A fitted model's guesses for possibly hypothetical materials

formula; space group; method; reflectance at 633 nm [%]
SnAuMgLa; F-43m; ML-r²SCAN; 59.3
Nb5Au10GaB4; P4/m; ML-r²SCAN; 56.3
Zn5Ga6La; Fddd; ML-r²SCAN; 74.2
Ag3Zr7; P63mc; ML-r²SCAN; 59.6
Zr2Ti3Si2As6Ir10; P4/nmm; ML-r²SCAN; 51.2
Sc3Bi2Te; Fddd; ML-r2SCAN+rVV10; 40.6
Al5Cu6Sc; Fddd; ML-r²SCAN; 63.1
Y2Ge9Bi4Pd9; P4/mmm; ML-r²SCAN; 61.0
InZn2Sr2; Cmmm; ML-r²SCAN; 63.3
Sr3AlFeGe4Au5; P4/mmm; ML-r²SCAN; 53.7
Ga4Pt2RuCa; R-3m; ML-r²SCAN; 53.6
AlAg2Se3; Imm2; ML-r²SCAN; 11.3